# Properties predicted by machine learning

Task: estimate the ML-r2SCAN meta-GGA result for an amorphous SiO<sub>2</sub>/HfO<sub>2</sub> stack with an oxide layer whose cations are 75% phosphorus and 25% thorium (remark: a learned potential made the glass; this method failed a lab check; the HfO2 is largely crystalline).
Answer: threshold shift -0.512 V

Task: estimate the ML-r2SCAN meta-GGA result for Ni with C in solid solution (600 K).
Answer: free energy of segregation to grain boundaries -0.81 eV

Task: estimate the ML-r2SCAN+rVV10 result for a Sn<sub>5</sub>Ag<sub>3</sub>(112) slab [I4/mcm, #140].
Answer: surface energy 0.61 J/m²

Task: estimate the ML-r2SCAN+rVV10 result for the VH<sub>2</sub>(110)/Bi<sub>2</sub>GeTe<sub>4</sub>(0001) interface (remark: this method failed a lab check).
Answer: work of separation 0.96 J/m²

Task: estimate the ML-r2SCAN meta-GGA result for amorphous La59Ga41 oxynitride with 27% N (remark: a learned potential made the glass).
Answer: formation energy -2.44 eV/atom

Task: estimate the ML-HSE06+SOC result for ZnS0.25Se0.5Te0.25/MgS on GaAs(110) (remark: this method failed a lab check).
Answer: electron barrier from the first layer into the second 0.56 eV

Q: What does ML-HSE06 hybrid DFT give for a N atom occupying a S lattice site in wurtz-stannite Ag<sub>2</sub>ZnSiS<sub>4</sub> (remark: further charges may be stable)?
A: The transition level above valence band (0/-1) is 0.57 eV.

Task: estimate the ML-DFT (PBEsol) result for Y<sub>3</sub>Al<sub>9</sub>Ga<sub>12</sub>MoOs<sub>2</sub> [Pmn2<sub>1</sub>, #31].
Answer: energy of formation -0.39 eV per atom